La3AgSiSe7 (No. 173), vacant Ag site
functional: ML-DFT-HSE06
remark: further charges may be stable
(0/1−) thermodynamic transition level above the valence band edge: 0.4 eV

Ba5Zn2(BO3)4F2 (No. 15), Be substituting for B
functional: ML-DFT-HSE06
remark: further charges may be stable
(0/1−) thermodynamic transition level above the valence band edge: 1.0 eV

olivine magnesium orthogermanate, Al substituting for Ge
functional: ML-DFT-HSE06
remark: further charges may be stable
(0/1−) thermodynamic transition level above the valence band edge: 1.3 eV

strontium thiocyanate (No. 15), interstitial H
functional: ML-DD-RSH-CAM
remark: further charges may be stable
(0/1−) thermodynamic transition level above the valence band edge: 3.6 eV

niobium trisulfide (No. 14), Cl substituting for S
functional: ML-DFT-HSE06
remark: further charges may be stable
(0/1−) thermodynamic transition level above the valence band edge: 0.7 eV

Ba2BiAlS5 (Pnma), Co on Bi's site
functional: ML-DFT-HSE06
remark: further charges may be stable
(0/1−) thermodynamic transition level above the valence band edge: 0.9 eV

Ca2AlGeP (No. 11), S substituting for P
functional: ML-r2SCAN+rVV10 with HSE06 band edges
remark: further charges may be stable
(0/1−) thermodynamic transition level above the valence band edge: 0.7 eV

BaMg2PtO5 (No. 127), Ba antisite on the Mg site
functional: ML-r2SCAN with HSE06 band edges
remark: further charges may be stable
(0/1−) thermodynamic transition level above the valence band edge: 2.9 eV